Rough figures, taken from calculations and perturbed at random

ZnO [P63mc], mobile interstitial Sn in the +2 charge state, wurtzite; approximate r2SCAN; diffusion barrier (within the (0 0 1) plane): 0.65 eV
Ga2O3, mobile interstitial Ni [+2], β-phase, unpaired electrons: 2; approximate r2SCAN; migration enthalpy (along [0 1 0]): 0.17 eV
ZrSiO4, Be on interstitial sites [+2], zircon-type; approximate HSE06; long-range migration barrier (along [0 0 1]): 0.13 eV
NiSi2 [Fm-3m], interstitial oxygen diffusion, fluorite-type; approximate r2SCAN; migration barrier (in all three dimensions): 1.22 eV
AlN [P63mc], Mo migration by the interstitial mechanism, wurtzite, charge +2, unpaired electrons: 2; approximate HSE06; long-range migration barrier (within the (0 0 1) plane): 2.17 eV
zinc-blende AlAs, interstitial Ti atoms carrying total charge +1, unpaired electrons: 3; approximate r2SCAN; long-range migration barrier (in all three dimensions): 1.98 eV
YOF [R-3m], Sn on the Y site paired with a Y vacancy in charge state -2, rhombohedral; approximate r2SCAN; migration energy (within the (0 0 1) plane): 3.43 eV
zinc-blende BAs, vacancy-mediated In_B (V_B partner) with charge -3; approximate r2SCAN (remark: The r2SCAN search in 216 sites also met a path whose top is at only about 3.4 eV); hopping barrier for long-range diffusion (in all three dimensions): 3.93 eV
In2O3 [Ia-3], Ru interstitial with charge +4, bixbyite, unpaired electrons: 2; approximate r2SCAN (remark: The lowest form's or the saddle's largest moves, in the smaller cell and then in HSE06, add up to over 0.8 Å, so HSE06's value is less sure); rate-limiting migration barrier (in all three dimensions): 2.1 eV
La2O3, interstitial Ar atom, q = 0, hexagonal; approximate HSE06; migration energy (within the (0 0 1) plane): 0.36 eV
WS2 [P63/mmc], Cl_S–V_S pair with charge +1, bulk 2H; approximate HSE06 (remark: At the highest saddle the closed shell isn't the lowest electronic state); activation energy for migration (at least along [1 0 0]): 3.42 eV
β-Si3N4, Au interstitial [-1]; approximate HSE06; activation energy for migration (along [0 0 1]): 0.55 eV
ZnS [F-43m], Se migration by the vacancy mechanism, zinc-blende, on S's site, paired with a vacancy of S, charge 0; approximate HSE06 (remark: The r2SCAN search in 64 sites also met a path whose top is at only about 2.9 eV; The lowest form's or the saddle's largest moves, in the smaller cell and then in HSE06, add up to over 0.8 Å, so HSE06's value is less sure); migration energy (in all three dimensions): 3.28 eV
ZrO2 [P21/c], interstitial Ar diffusion, monoclinic, charge 0; approximate r2SCAN; hopping barrier for long-range diffusion (within the (1 0 0) plane): 2.59 eV
SnO, interstitially diffusing Cr with charge 0, tetragonal, unpaired electrons: 2; approximate r2SCAN (remark: At the lowest form or the saddle a carrier is only weakly bound, and spreads over much of the supercell; If the spin changes on the way, to 4 unpaired electrons, the barrier in r2SCAN in the smaller cell could be as low as 1.52 eV); migration barrier (within the (0 0 1) plane): 2.05 eV
Y2O3, Ta on interstitial sites [+5], bixbyite; approximate r2SCAN (remark: r2SCAN's barrier changed by -0.42 eV from the smaller supercell to the larger, so it may not be converged in the cell's size; In r2SCAN a form with the displaced host atom further from the guest, or the host further rearranged, lies up to 0.8 eV below the lowest compact form); kinetic barrier to long-range diffusion (in all three dimensions): 1.24 eV
Sc2O3 [Ia-3], +4 state of interstitial Hf atoms, bixbyite; approximate HSE06 (remark: In r2SCAN another form that isn't compact lies up to 0.1 eV below the one that the barrier counts from); energy barrier for diffusion (excluding formation) (in all three dimensions): 2.82 eV
TiO2 [P42/mnm], Sn(i), q = +4, rutile; approximate r2SCAN; diffusion barrier (along [1 0 0]): 1.57 eV
Ni, O_int, fcc; approximate r2SCAN; migration energy (in all three dimensions): 0.54 eV
GaSb [F-43m], Sn hopping via vacancies, zinc-blende, on Ga's site, paired with a vacancy of Ga, charge -2; approximate HSE06; activation energy for migration (in all three dimensions): 2.33 eV
bcc Nb, In_Nb bound to a nearest-neighbour Nb vacancy; approximate r2SCAN; diffusion barrier (in all three dimensions): 1.29 eV
C, diffusing Ge interstitials in the 0 charge state, diamond-cubic, unpaired electrons: 2; approximate r2SCAN (remark: If the spin changes on the way, to 0 unpaired electrons, the barrier in r2SCAN could be as low as 7.22 eV, or lower if opposite spins part; If the spin changes on the way, to 0 unpaired electrons, the barrier in HSE06 could be as low as 7.20 eV, or lower if opposite spins part); hopping barrier for long-range diffusion (in all three dimensions): 7.44 eV
LiTaO3, Ni_i [0], rhombohedral; approximate HSE06; migration energy (within the (0 0 1) plane): 0.85 eV
HfO2 [P21/c], Zr_Hf with a neighbouring V_Hf, q = -4, monoclinic; approximate r2SCAN; long-range migration barrier (along [0 0 1]): 3.37 eV
BeO [P63mc], vacancy-assisted S on O sites (with V_O), q = 0, wurtzite; approximate HSE06 (remark: At the highest saddle the closed shell isn't the lowest electronic state); migration barrier (within the (0 0 1) plane): 5.32 eV
TiSi2, mobile interstitial C, C54; approximate r2SCAN; migration barrier (along [1 0 0]): 1.33 eV
ZnSe [F-43m], C in interstitial configuration carrying total charge +2, zinc-blende; approximate r2SCAN; kinetic barrier to long-range diffusion (in all three dimensions): 0.77 eV
rutile SnO2, Y_Sn–V_Sn pair, q = -5; approximate r2SCAN (remark: r2SCAN's barrier changed by -0.40 eV from the smaller supercell to the larger, so it may not be converged in the cell's size; The guest and the vacancy have formal charges of one sign, so they may repel, and be kept together only by the definition); activation energy for migration (in all three dimensions): 2.98 eV
SiC [P63mc], vacancy-assisted B on Si sites (with V_Si) [-2], 4H, unpaired electrons: 3; approximate r2SCAN; diffusion barrier (within the (0 0 1) plane): 3.42 eV
germanium, N interstitial carrying total charge +1; approximate r2SCAN (remark: The final single points moved r2SCAN's barrier by -0.13 eV, so it depends on the k-points, or on which electronic state a run finds); migration enthalpy (in all three dimensions): 0.61 eV
Co [P63/mmc], Ag on Co moving with a neighbouring V_Co, hcp; approximate r2SCAN; migration enthalpy (within the (0 0 1) plane): 0.6 eV
diamond-cubic silicon [Fd-3m, #227], diffusion of interstitial vanadium, q=+2, unpaired electrons: 3; approximate HSE06; three-dimensional migration energy: 1.35 eV